The following values are all machine-learning estimates of the named functional's results, rather than calculations or measurements. Some random noise has been added.

Next is SiGe with the Hf interstitial sitting right next to Ni occupying one Ge site (remark: all defects neutral), where ML-predicted HSE06 puts the binding energy at about 2.10 eV.
Next is an interstitial F atom trapped by the SV complex in germanium (remark: all defects neutral), where ML-predicted HSE06 puts the stepwise interstitial binding energy at 1.8 eV.
System: the defect in Si made by adding the Nb interstitial to a cluster of three C substituted next to a vacancy; functional: ML-predicted HSE06; trapping energy (energy released when the neutral cluster binds one more neutral interstitial): 4.2 eV.
For reference, the ML-predicted HSE06 incremental binding energy (separate cluster and interstitial minus the combined complex, all neutral) for the defect in Si made by adding an extra Au atom between lattice sites to a vacancy with three S on neighbouring lattice sites is about 3.04 eV.
If you need the interstitial binding energy (relative to the existing neutral cluster and a distant neutral interstitial, positive if bound) for an extra Ta atom between lattice sites attached to the Be3V complex in Ge, ML-predicted HSE06 gives 2.7 eV.
The ML-predicted HSE06 data give the binding energy (drop in energy from two distant neutral defects to one neutral pair) for the Pt_i defect adjacent to C on the Ge sublattice in germanium as about 0.3 eV.
The trap binding energy (last interstitial only, all species neutral, positive if trapped) that ML-predicted HSE06 assigns to Si containing one Ag atom in an interstitial position attached to a cluster of three P substituted next to a vacancy is 4.1 eV.
Here the binding energy of the added interstitial for a monovacancy with four Sn substituted in its first shell in Ge (Fd-3m) with the Mo_i defect attached (remark: all defects neutral) is given by ML-predicted HSE06 as about 2.3 eV.
We report the ML-predicted HSE06 pairwise binding energy for Fe on the Ge sublattice as a nearest neighbour of substitutional Ca on the Ge site in SiGe, ordered as zinc blende (the real alloy is random) (remark: all defects neutral) as about 0.67 eV.
For SiGe (F-43m) with Au at an interstitial site sitting right next to an interstitial Zr atom, the pair binding energy (neutral charge states, negative if unbound) expected from ML-predicted HSE06 is about 1.68 eV.
ML-predicted HSE06 puts the pair dissociation energy (energy needed to split the neutral pair into isolated neutral defects) for the 1NN complex of Cl occupying one Si site with a single W atom replacing Si in silicon at 2.70 eV.
In the case of the vacancy-centred Zn2PV cluster in germanium (remark: all defects neutral), the cumulative binding energy from ML-predicted HSE06 is about 3.9 eV.
This section concerns Ni at an interstitial site and an extra Al atom between lattice sites side by side in silicon, whose binding energy (cost of moving the two defects far apart, all species neutral) in ML-predicted HSE06 is 0.8 eV.
The ML-predicted HSE06 data give the cumulative binding energy for a vacancy whose nearest neighbours include two Sn and one Sb in Si (remark: all defects neutral) as 3.2 eV.
If ML-predicted HSE06 is used for one Ni atom in an interstitial position immediately neighbouring the C interstitial in silicon (remark: all defects neutral), the resulting pair binding energy is 1.3 eV.
Using ML-predicted HSE06, we find that the total binding energy (neutral cluster relative to all its separate neutral parts, positive if bound) for a single Bi4V defect in Ge is 6.0 eV.
The value we adopt for the ML-predicted HSE06 interstitial trapping energy of a vacancy decorated with four Sn on adjacent substitutional sites in silicon with one Co atom in an interstitial position attached (remark: all defects neutral) is 1.80 eV.
